Output of a DFT surrogate.

[ML-DFT-r2SCAN] Fe (#194), dilute solid solution of tungsten: solution energy relative to the elemental solute = 0.42 eV
[ML-DFT-r2SCAN] Al3Zn3Ga4Ag14 (Fmmm): E_f = 0.02 eV atom⁻¹
[ML-r²SCAN+rVV10] BaIn2O4·2H2O (#14): electron effective mass = 0.36 m_0
[ML-r²SCAN+rVV10] Ni(001)/NiGe(210) interface (remark: this method failed a lab check): work of separation = 3.33 J/m^2
[ML-DFT-HSE06] Zr2Se3S3 (Pm): predicted bandgap = 1.27 eV
[ML-r²SCAN+rVV10] Ir(111)/VN(110) interface (remark: this method failed a lab check): work of separation = 3.96 J/m^2
[ML-r²SCAN+rVV10] SmScBr6 (#5): mh* = 1.64 m_0
[ML-PBEsol+U] CaAl2O4 (P21/m): static εr = 10.4
[ML-DFT-r2SCAN] Pt (Fm-3m), dilute Si solute: solution energy relative to the elemental solute = -1.40 eV
[ML-r²SCAN with HSE06 band edges] NbIr on Si(110) (remark: this method failed a lab check): Schottky barrier to the conduction band = 0.53 eV
[an ML model of a learned potential] amorphous Ge22Si8As17Te53: density = 4.99 g/cm^3
[ML-r²SCAN+rVV10] Lu3Pd4(110) surface (#139): workfunction = 3.77 eV
[ML-r²SCAN+U] CuNiO2 (#65): bulk elastic modulus = 179 GPa
[ML-DFT-r2SCAN] Pd2As3In (#70): ħω_p = 3.71 eV
[ML-r²SCAN+rVV10] Mo(110)/MoSi2(001) interface (remark: this method failed a lab check): work of separation = 4.75 J/m^2
[ML-DFT-r2SCAN] a-Si14.5Al12.2Y10.4O62.9 (remark: a learned potential made the glass): formation energy per atom = -3.24 eV atom⁻¹